ML-r2SCAN meta-GGA gives tetragonal NaHg16Ag7Sc8O32 (I4/mmm, no. 139) an E_coh per atom of 3.8 eV per atom.
ML-r2SCAN meta-GGA predicts that triclinic BiTa3La12O32 (P1, no. 1) has an E_coh per atom of 6.6 eV per atom.
ML-r2SCAN meta-GGA gives orthorhombic V2Rh5Pt (Amm2, no. 38) an E_coh per atom of 5.8 eV per atom.
ML-r2SCAN meta-GGA gives ZnPd3O4 (Pm-3n) an E_coh per atom of 4.0 eV per atom.
ML-r2SCAN meta-GGA predicts that tetragonal Zn2SF2 (I4/mmm, no. 139) has an E_coh per atom of 3.3 eV per atom.
ML-r2SCAN meta-GGA predicts that tetragonal Ca2NiCu3Sb4 (P-4m2, no. 115) has an E_coh per atom of 3.5 eV per atom.
ML-r2SCAN meta-GGA predicts that rhombohedral Cs2Zr3OsO12 (R-3m, no. 166) has an E_coh per atom of 5.9 eV per atom.
ML-r2SCAN meta-GGA gives hexagonal Zr6NiSi2 (P-62m, no. 189) an E_coh per atom of 6.0 eV per atom.
ML-r2SCAN meta-GGA predicts that monoclinic Y2SiO5 (P2_1/c, no. 14) has an E_coh per atom of 7.0 eV per atom.
ML-r2SCAN meta-GGA predicts that trigonal Sc2V5Ir5 (P-3m1, no. 164) has an E_coh per atom of 6.3 eV per atom.
ML-r2SCAN meta-GGA predicts that Sc3Ni8Sn (R3m) has an E_coh per atom of 4.8 eV per atom.
ML-r2SCAN meta-GGA predicts that hexagonal Mg9Sn5 (P6_3/m, no. 176) has an E_coh per atom of 2.5 eV per atom.
ML-r2SCAN meta-GGA predicts that monoclinic Ag4TeCl3 (C2/m, no. 12) has an E_coh per atom of 2.7 eV per atom.
ML-r2SCAN meta-GGA gives tetragonal Pt4Cu3Sn (I4/mmm, no. 139) an E_coh per atom of 5.0 eV per atom.
ML-r2SCAN meta-GGA predicts that La3Al11 (P-43m) has an E_coh per atom of 4.1 eV per atom.
ML-r2SCAN meta-GGA predicts that Hf3NbIr20Au24 (Cmce) has an E_coh per atom of 5.3 eV per atom.
ML-r2SCAN meta-GGA gives monoclinic Ca4Sr2Nb3N9 (P2/m, no. 10) an E_coh per atom of 5.4 eV per atom.
ML-r2SCAN meta-GGA gives rhombohedral Y3SiSe2 (R-3m, no. 166) an E_coh per atom of 5.4 eV per atom.
ML-r2SCAN meta-GGA gives orthorhombic IrNiGa4 (Cmcm, no. 63) an E_coh per atom of 4.2 eV per atom.
ML-r2SCAN meta-GGA predicts that orthorhombic Ca3Ge3Zn (Cmcm, no. 63) has an E_coh per atom of 3.4 eV per atom.
ML-r2SCAN meta-GGA predicts that hexagonal Cr4HgGeN2 (P-6m2, no. 187) has an E_coh per atom of 3.8 eV per atom.
ML-r2SCAN meta-GGA gives Ca2GaRhO6 (C2/m) an E_coh per atom of 5.1 eV per atom.
ML-r2SCAN meta-GGA gives orthorhombic V3Si4Ag2B3 (Cmmm, no. 65) an E_coh per atom of 5.1 eV per atom.
ML-r2SCAN meta-GGA gives tetragonal Zr2ZnNi3Ge4 (P-4m2, no. 115) an E_coh per atom of 4.7 eV per atom.
ML-r2SCAN+rVV10 gives Cs3VO3Se (R3c) an E_coh per atom of 4.4 eV per atom.
ML-r2SCAN+rVV10 predicts that CuRh2Te4 (R-3m) has an E_coh per atom of 4.0 eV per atom.
ML-r2SCAN meta-GGA gives orthorhombic Na2LiPaO4 (Cmmm, no. 65) an E_coh per atom of 5.4 eV per atom.
ML-r2SCAN meta-GGA gives orthorhombic YIn2CoAu3 (Imm2, no. 44) an E_coh per atom of 3.8 eV per atom.
ML-r2SCAN meta-GGA gives orthorhombic WAs3 (Pnma, no. 62) an E_coh per atom of 4.1 eV per atom.
ML-r2SCAN+rVV10 gives LaPdSiTe3 (P21/m) an E_coh per atom of 4.4 eV per atom.
ML-r2SCAN meta-GGA gives monoclinic Nd5Co2O12 (C2/m, no. 12) an E_coh per atom of 6.2 eV per atom.
ML-r2SCAN meta-GGA gives orthorhombic Li5Zn2Ca3In5O15 (Imm2, no. 44) an E_coh per atom of 4.5 eV per atom.